Neural-network predictions for materials that may not exist.

Calculations on non-crystalline Si8As55Sb12Se25 with an ML model of a learned potential yield a mass density of 4.51 g/cc. With an ML model of a learned potential, we obtain for non-crystalline (SiO2)0.773(Ta2O5)0.227 a mass density of 3.95 g/cc. Calculations on non-crystalline Si0.48Sr0.36Sc0.16O1.096N0.309 with an ML model of a learned potential yield a mass density of 3.56 g/cc. With an ML model of a learned potential, we obtain for non-crystalline Si14Sb8Se78 a mass density of 3.93 g/cc. With an ML model of a learned potential, we obtain for non-crystalline (SiO2)0.795(Y2O3)0.169(La2O3)0.036 a mass density of 3.33 g/cc. With an ML model of a learned potential, we obtain for non-crystalline Ti0.69Si0.31O1.53N0.313 a mass density of 3.69 g/cc. With an ML model of a learned potential, we obtain for non-crystalline Ge15Si13Te38Se6S28 a mass density of 3.84 g/cc. With an ML model of a learned potential, we obtain for non-crystalline (SrO)0.574(SiO2)0.362(Al2O3)0.064 a mass density of 3.71 g/cc. Calculations on non-crystalline Mg0.74Ta0.26O1.117N0.182 with an ML model of a learned potential yield a mass density of 4.98 g/cc. Calculations on non-crystalline Ta11Ge38Sb39Se12 with an ML model of a learned potential yield a mass density of 5.55 g/cc. With an ML model of a learned potential, we obtain for non-crystalline Ga22Ge43Te35 a mass density of 5.10 g/cc. Calculations on non-crystalline (SiO2)0.791(La2O3)0.163(SrO)0.047 with an ML model of a learned potential yield a mass density of 3.56 g/cc. With an ML model of a learned potential, we obtain for non-crystalline Ge22Si10Te50S18 a mass density of 4.39 g/cc. Calculations on non-crystalline Si22Sb38Te28Se12 with an ML model of a learned potential yield a mass density of 5.00 g/cc. With an ML model of a learned potential, we obtain for amorphous Ge16Ga8S76 a mass density of 2.42 g/cc. Calculations on non-crystalline As49Se10S41 with an ML model of a learned potential yield a mass density of 3.42 g/cc. Calculations on non-crystalline (Al2O3)0.533(SiO2)0.361(La2O3)0.107 with an ML model of a learned potential yield a mass density of 3.32 g/cc. With an ML model of a learned potential, we obtain for amorphous Y61Si39 oxynitride with 15% N a mass density of 4.32 g/cc. With an ML model of a learned potential, we obtain for non-crystalline (MgO)0.616(Al2O3)0.258(SiO2)0.126 a mass density of 2.84 g/cc. With an ML model of a learned potential, we obtain for non-crystalline Ga10Ge9Sb21Se60 a mass density of 4.88 g/cc. Calculations on non-crystalline (GeO2)0.718(BaO)0.256(Y2O3)0.026 with an ML model of a learned potential yield a mass density of 4.07 g/cc. With an ML model of a learned potential, we obtain for non-crystalline (SiO2)0.84(MgO)0.16 a mass density of 2.27 g/cc. Calculations on non-crystalline Si16Sb19Te12Se53 with an ML model of a learned potential yield a mass density of 4.30 g/cc. With an ML model of a learned potential, we obtain for amorphous Si42Ta33Y15Ti10 oxynitride with 31% N a mass density of 5.09 g/cc.